Machine-learning estimates, not calculations

According to ML-r²SCAN+rVV10, tetragonal ZrO<sub>2</sub>(001) with a B2 ErMg(100) overlayer (remark: this method failed a lab check: work of separation) has an ideal work of separation of 2.92 J m-2.

According to ML-r²SCAN+rVV10, monoclinic ZnWO<sub>4</sub>(111) with a hexagonal WSe<sub>2</sub>(0001) overlayer has an ideal work of separation of 0.26 J m-2.

At the ML-r²SCAN+rVV10 level, Imm2 Cu2GeTe3(010) on R-3m Ca2AsI(10-14) (remark: this method failed a lab check: work of separation) shows an ideal work of separation of 0.63 J m-2.

At the ML-r²SCAN+rVV10 level, I4/m Hf5Te4(110) on P4/nmm CuMnAs(100) shows an ideal work of separation of 1.34 J m-2.

At the ML-r²SCAN+rVV10 level, Pm-3m Ti3InN(110) on Fm-3m Ir(110) shows an ideal work of separation of 6.15 J m-2.

According to ML-r²SCAN+rVV10, monoclinic Cu<sub>2</sub>GeSe<sub>3</sub>(010) with an orthorhombic ZrPtGe(001) overlayer (remark: this method failed a lab check: work of separation) has an ideal work of separation of 1.65 J m-2.

At the ML-r²SCAN+rVV10 level, cubic BaF<sub>2</sub>(111) with a rhombohedral Al<sub>4</sub>C<sub>3</sub>(0001) overlayer shows an ideal work of separation of 0.62 J m-2.

At the ML-r²SCAN+rVV10 level, monoclinic Ni<sub>3</sub>Sn<sub>4</sub>(100) with a tetragonal YB<sub>4</sub>(100) overlayer shows an ideal work of separation of 2.61 J m-2.

According to ML-r²SCAN+rVV10, Pm-3m HoRh(111) on R-3m MgB9N(0001) (remark: this method failed a lab check: work of separation) has an ideal work of separation of 3.17 J m-2.

According to ML-r²SCAN+rVV10, tetragonal PrOCl(001) with a tetragonal HfH<sub>2</sub>(101) overlayer (remark: this method failed a lab check: work of separation) has an ideal work of separation of 0.4 J m-2.

At the ML-r²SCAN+rVV10 level, I41md NbAs(001) on Pm-3m LuMg(111) shows an ideal work of separation of 3.39 J m-2.

According to ML-r²SCAN+rVV10, cubic Pd<sub>16</sub>S<sub>7</sub>(110) with a face-centered cubic Ag(111) overlayer has an ideal work of separation of 2.2 J m-2.

According to ML-r²SCAN+rVV10, Im-3m Cr(110) on Pm-3m NbO(110) has an ideal work of separation of 2.23 J m-2.

According to ML-r²SCAN+rVV10, Fd-3m Ge(110) on Pnma YScO3(100) has an ideal work of separation of 1.27 J m-2.

At the ML-r²SCAN+rVV10 level, R-3m Ti8C5(01-12) on F-43m InP(100) (remark: this method failed a lab check: work of separation) shows an ideal work of separation of 2.86 J m-2.

At the ML-r²SCAN+rVV10 level, F-43m AlSb(110) on P3121 B2O3(01-11) shows an ideal work of separation of 0.21 J m-2.

At the ML-r²SCAN+rVV10 level, cubic PdCu<sub>3</sub>(100) with a cubic Cu<sub>3</sub>Au(100) overlayer shows an ideal work of separation of 4.28 J m-2.

At the ML-r²SCAN+rVV10 level, hexagonal YCu<sub>5</sub>(10-10) with a tetragonal NbPd<sub>3</sub>(112) overlayer shows an ideal work of separation of 3.32 J m-2.

At the ML-r²SCAN+rVV10 level, cubic ZrN(100) with a face-centered cubic Ni(100) overlayer shows an ideal work of separation of 2.99 J m-2.

According to ML-r²SCAN+rVV10, trigonal TiSe<sub>2</sub>(0001) with a B2 ErMg(111) overlayer has an ideal work of separation of 2.48 J m-2.

According to ML-r²SCAN+rVV10, cubic YMg(110) with a hexagonal NbSe<sub>2</sub>(0001) overlayer has an ideal work of separation of 2.39 J m-2.

According to ML-r²SCAN+rVV10, orthorhombic KAuO<sub>2</sub>(001) with a rhombohedral BaTiF<sub>6</sub>(11-20) overlayer has an ideal work of separation of 0.31 J m-2.

According to ML-r²SCAN+rVV10, tetragonal YSi<sub>2</sub>(001) with a cubic NbN(100) overlayer has an ideal work of separation of 1.54 J m-2.

According to ML-r²SCAN+rVV10, Sb(0001) on Nb-ended Nb2AlC(0001) (211 MAX structure) (remark: this method has passed no lab check, and failed one on pairs that react) has an ideal work of separation of 2.22 J m-2.